A fitted model's guesses (not first-principles results):

Formula, Space group, System, Theory, Remark, Result
iron oxyfluoride (FeOF), Pmc2_1, at 300 K, ML-r²SCAN+U+rVV10, -, isotopically pure lattice thermal conductivity 7.6 W m-1 K-1
"interface of In0.4375Al0.4375Ga0.125Sb with Ga0.3125Al0.6875Sb, (001) orientation, at the in-plane lattice constant of CdS0.125Se0.875", -, -, ML-HSE06 + SOC, this method failed a lab check, CBO (Al0.6875Ga0.3125Sb − In0.4375Al0.4375Ga0.125Sb) 0.12 eV
Sr3Nb3Al5O18, P6_1, -, ML-DFT-r2SCAN, -, estimated E_gap 4.76 eV
Ta3VNi2S, Pnma, -, ML-DFT-r2SCAN, -, modulus of rigidity 97 GPa
BaO-terminated BaZrO3 (001) covered by Ag (111), -, -, ML-r²SCAN+rVV10 with HSE06 band edges, -, Schottky barrier height for electrons 2.46 eV
CuCa2O3(0 1 0) surface, C2/m, from the bulk band edges, ML-DFT-r2SCAN, -, IP 3.82 eV
interface between Zr3Au and GaSb (110), -, -, ML-r²SCAN with HSE06 band edges, this method failed a lab check, Schottky barrier height for electrons 0.28 eV
K2AgNbS4, Fddd, Nb-site vacancy (V_Nb), ML-r²SCAN+rVV10 with HSE06 band edges, further charges may be stable, ε(0/+1) − Ev 1.38 eV
amorphous (SiO2)0.693(B2O3)0.255(Nb2O5)0.052, -, -, ML-r²SCAN+rVV10, a learned potential made the glass, ΔEf -2.80 eV per atom
ScSb (100)/BeSiN2 (100), -, -, ML-r²SCAN+rVV10, this method failed a lab check, work of separation W_sep 1.39 J m⁻²
amorphous Ge15Sb21Te14Se50 (at.%), -, -, ML-DFT-HSE06, a learned potential made the glass, estimated electronic gap not counting tail states 1.93 eV
La3ScSe3S3, Immm, at 300 K, ML-r²SCAN+rVV10, -, isotopically pure lattice thermal conductivity 2.59 W m-1 K-1
Sr2HfTiTeO9, P1, Te on Sr's site, ML-r²SCAN with HSE06 band edges, further charges may be stable, ε(-1/0) − Ev 3.65 eV
Li2LaAu4, I4/mmm, -, ML-DFT-r2SCAN, -, formation energy from the elements -0.67 eV per atom
graphite/1L SnSe2, -, -, ML-r²SCAN+rVV10 with HSE06 band edges, this method failed a lab check, Schottky barrier height for electrons 0.19 eV
Na4NpO5, I4/m, -, ML-DFT-HSE06, -, optical permittivity ε_opt 3.24
Hf2ZrCo3(1 3 1) surface, Cmmm, -, ML-DFT-r2SCAN, -, work function φ 4.01 eV
monolayer PdSe2 on Ta2Se, -, -, ML-r²SCAN+rVV10 with HSE06 band edges, this method failed a lab check, Schottky barrier height for electrons 0.60 eV
Sn3O3N2, Cm, Br at the O position (Br_O), ML-DFT-HSE06, further charges may be stable, ε(-1/0) − Ev 2.26 eV
amorphous Zr76Al15B9 (at.%), -, -, ML-DFT-r2SCAN, a learned potential made the glass, density (d) 5.95 g/cc
SrAcCuO4, Cmcm, H interstitial defect (H_i), ML-DFT-HSE06, further charges may be stable, ε(-1/0) − Ev 1.61 eV
LuCdSbSe(10-10) surface, P6_3mc, -, ML-r²SCAN+rVV10, -, IP 4.78 eV
Co2Ni5Rh, Pbam, -, ML-DFT-r2SCAN, -, plasma energy 5.49 eV
Eu2(CN2)Cl2, C2/m, -, ML-DFT-r2SCAN, without LO-TO splitting, ω_max(Γ) 2139 cm^-1